Approximate values: calculated results with some random noise added.

When Al incorporated on Ge or Si sites at the boundary between the Si₀.₅Ge₀.₅ layer and the underlying Si(111) (1.95 × 10¹⁴ atoms per square centimeter) (remark: the alloy is an ordered stand-in) is treated with approximate hybrid DFT (HSE06), the segregation energy (from the interior of Si0.5Ge0.5) is 0.03 eV.
Going by approximate DFT (r2SCAN), the lowest energy found relative to the nearest pair (charge 0, 4.64 Å apart) for F on O's site next to N on O's site in bixbyite In2O3 (Ia-3) should be about 0.40 eV.
The approximate DFT (r2SCAN) number for the binding energy (positive if they attract) (P_Si(+1) + v_Si(-4) → P_Si–v_Si(-3)) of P on Si's site next to a vacancy of Si in 4H-SiC (P63mc) (remark: P_Si–v_Si can rearrange into a lower defect; v_Si(-4) may not be converged; v_Si can rearrange into a lower defect) is 1.53 eV.
With approximate HSE06 (VASP, unrelaxed), the segregation energy from the bulk for P_Ge at the a-Ti₀.₅₀(Si,Ge)0.50/Si₀.₅Ge₀.₅ interface (wide sample 2, plane 1, site 7, neighbors: 3 Ti, 1 Ge, 2 Si) is -1.10 eV.
The entry for hexagonal CrSi₂(10-10)/orthorhombic GeS(100) records the approximate r2SCAN+rVV10 with HSE06 band edges conduction offset (film less substrate) as 0.0 eV.
What does approximate DFT (r2SCAN) give for the top of the highest hop in which the guest moves of Sc migration by the vacancy mechanism in La2O3 (P-3m1, hexagonal, on La's site, paired with a vacancy of La, charge -3)? 1.72 eV.
Within the approximate dielectric-dependent hybrid + SOC approximation, the hole barrier from the first layer into the second for β-Al1.25Ga0.75O3/β-Al0.25Ga1.75O3 on β-Al0.5Ga1.5O3(001) (remark: this method failed a lab check: barrier for holes) takes the value about -0.34 eV.
Using approximate DFT (r2SCAN), we find that the binding energy (positive if they attract) (N_O(0) + v_O(+2) → N_O–v_O(+2)) for the N-vacancy pair (N_O–v_O) in β-Ga₂O₃ (C2/m) is about 0.29 eV.
For the InGaAs₂(001)/ScRh interface (remark: this method failed its lab check), the electron barrier expected from approximate r2SCAN with HSE06 band edges is about -0.16 eV.
If approximate r2SCAN+rVV10 with HSE06 band edges is used for a MoSTe/WSSe heterobilayer (remark: this method failed a lab check: barrier for holes), the resulting hole barrier from the lower sheet into the upper is about -0.6 eV.
For diffusion of W-site Si via W vacancies in bcc W (Im-3m), approximate DFT (r2SCAN) gives the activation energy of diffusion as 5.58 eV.
